ML-DFT (r2SCAN) predicts that Zr<sub>2</sub>MnN<sub>3</sub> (space group Immm, No. 71) has an estimated energy band gap of 0.00 eV.